Rough figures, taken from calculations and perturbed at random.

For the segregation energy from bulk Si of an interstitial chlorine impurity at the film-substrate interface of Si0.75Ge0.25 on Si(110) (at a coverage of 1.19 × 10¹⁴ atoms cm⁻²) (remark: the alloy is an ordered stand-in), approximate hybrid DFT (HSE06) yields about -0.1 eV.
The approximate hybrid DFT (HSE06) functional places the E_seg (relative to bulk GaAs) for Ge replacing Ga or In at the interface of In0.25Ga0.75As grown on GaAs(001) (at a coverage of 1.56 × 10¹⁴ atoms cm⁻²) at about -0.1 eV.
Based on approximate DFT (r2SCAN), the E_seg (relative to bulk Si0.25Ge0.75) for As in place of Ge or Si at the interface of Ge on Si0.25Ge0.75(001) (1.59×10¹⁴ per cm²) (remark: the alloy is an ordered stand-in) is estimated at about 0.0 eV.
The approximate hybrid DFT (HSE06) result for the segregation energy from bulk Ge of Te_Ge or Te_Si at the Si0.5Ge0.5/Ge(001) heterointerface (at a coverage of 1.55 × 10¹⁴ atoms cm⁻²) (remark: the alloy is an ordered stand-in) is -0.15 eV.
Density functional theory with approximate DFT (r2SCAN) puts the E_seg (relative to bulk GaAs) for Ge replacing Al or Ga at the interface of Al0.5Ga0.5As grown on GaAs(001) (at a coverage of 0.78 × 10¹⁴ atoms cm⁻²) at about -0.02 eV.
The entry for Sb in place of Ge or Si at the interface of Ge on Si(001) (0.84×10¹⁴ per cm²) records the approximate DFT (r2SCAN) segregation energy from bulk Si as 0.05 eV.
For Zn replacing Ga or In at the interface of In0.25Ga0.75As grown on GaAs(001) (at a coverage of 1.56 × 10¹⁴ atoms cm⁻²), approximate hybrid DFT (HSE06) gives the E_seg (relative to bulk In0.25Ga0.75As) as 0.0 eV.
The E_seg (relative to bulk In0.25Ga0.75As) obtained with approximate hybrid DFT (HSE06) for Sc replacing Ga or In at the interface of In0.25Ga0.75As grown on GaAs(001) (at a coverage of 1.56 × 10¹⁴ atoms cm⁻²) is about 0.08 eV.
The segregation energy from bulk Ge for the Ge/Si(111) heterostructure with an interfacial Ge or Si atom replaced by Tl (at a coverage of 1.95 × 10¹⁴ atoms cm⁻²), according to approximate DFT (r2SCAN), is 0.01 eV.
